Surrogate-model predictions

According to ML-estimated HSE06, the first-neighbour pair formed by one K atom in place of a host Hf atom and P on the Hf sublattice in monoclinic HfO2 has a binding energy of the complex formed via K_Hf(+1) + P_Hf(+1) → K_Hf–P_Hf(+2) of 1.35 eV.
At the estimated HSE06 level, Fe in place of one Al atom paired with K at an Al site in alpha-Al2O3 in R-3c shows a complex binding energy for total charge -1 of 1 eV.